Surrogate-model predictions

We ran estimated r²SCAN+rVV10 on Fm-3m NdSe(100) on R-3m RbSmO2(10-11) (remark: this method failed a lab check: work of separation) and found that its work of separation per unit area is 0.7 J/m^2.
When Fm-3m Al(111) on F-43m BN(111)A is calculated with estimated r²SCAN+rVV10 (remark: this method failed a lab check: work of separation), the work of separation per unit area is 3.4 J/m^2.
When P-6m2 MoP(10-11) on Fd-3m HfW2(110) is calculated with estimated r²SCAN+rVV10, the work of separation per unit area is 4.8 J/m^2.
When the Sc5Si3(0001) (P63/mcm)/SrGa2Te4(010) (Cccm) interface is calculated with estimated r²SCAN+rVV10 (remark: this method failed a lab check: work of separation), the work of separation per unit area is 1.6 J/m^2.
When the ScAlN2(010) (Pmc21) [wurtzite (10-10)]/sodium hydride (100) (Fm-3m) interface is calculated with estimated r²SCAN+rVV10, the work of separation per unit area is 1 J/m^2.
We ran estimated r²SCAN+rVV10 on the YbPd(111) (Pm-3m)/platinum manganese (101) (P4/mmm) interface and found that its work of separation per unit area is 2.8 J/m^2.
When the tantalum(110) (Im-3m)/rubidium hexachloroplatinate (111) (Fm-3m) interface is calculated with estimated r²SCAN+rVV10 (remark: this method failed a lab check: work of separation), the work of separation per unit area is 1.6 J/m^2.
We ran estimated r²SCAN+rVV10 on the Cu2SnTe3(010) (Imm2)/MgPd(100) (Pm-3m) interface and found that its work of separation per unit area is 1.7 J/m^2.